Estimates, from a fitted model

For each compound: ML-estimated melting point [K]; ML-estimated volume per atom V₀ [Å³]; ML-estimated Debye temperature [K]; ML-estimated Young's modulus [GPa]; ML-estimated enthalpy of formation [eV/at.]
BaAl2GeS6 = 1323 23.3 292 55 -1.37
Tl9InSe6 = 779 29.6 112 27.8 -0.40
Mn4Al8Cd = 1316 15.02 468 164 -0.20
HgSb3Cl16 = 365 30.2 135 13.1 -0.80
Y4InFe = 1249 26.6 250 79 -0.31
MoBr5 = 505 30.3 126 16.7 -0.57
Rb3EuCl6 = 979 34.9 153 19.1 -2.35
GdP66 = 884 20.6 321 52 -0.07
ZrGaNi4 = 1550 12.92 392 207 -0.49
K2.82Cs0.18CeCl6 = 955 32.6 194 22.6 -2.44
CuInAs2Se6 = 776 24.5 181 35.6 -0.26
LaS3Ag2Tl = 1151 23.7 189 49.3 -1.01
Cu12P4Zn13 = 925 13.94 314 121 -0.17
gold(III) iodide = 504 37.5 104 18.5 -0.06
MoC3Br4O7 = 490 19.16 189 20.5 -1.07
CaCoSiO4 = 1725 11.91 548 135 -2.77
ZrTi2In = 1663 19.56 305 117 -0.24
IO = 456 23.6 148 25.1 -0.22
GeYb = 1538 22.5 237 94 -0.81
LuAl = 1529 22.3 262 100 -0.45
Nd6AgBiO11 = 1923 15.60 335 133 -3.05
Cmc21 CaMgF4 = 1314 12.48 483 90 -4.06
Hf8Cr = 1886 21.3 193 116 -0.03
AsCl3O = 288 24.6 164 14.6 -0.81
Y5Zn3 = 1206 25.7 256 70 -0.35
Sr9Li8Fe6RuO21 = 1561 12.50 426 126 -2.35
CsBi2IO7 = 1107 17.53 220 65 -1.06
Hg5S2F6 = 751 18.15 155 36.7 -1.32
K3LaBr6 = 895 36.8 146 17.5 -2.14
Al2Ir3Te2 = 1615 18.97 221 121 -0.55
RbTaS2 = 1720 20.7 298 121 -1.33
K6Na2V2S9 = 989 27.5 223 22.0 -1.29